Surrogate-model predictions (not first-principles results):

formula & symmetry & case & theory & isotopically pure lattice thermal conductivity [W/(m K)] \\
\hline
BaSrZn2TeSO2 & P-1 & at a temperature of 300 K & ML-r2SCAN & 2.24 \\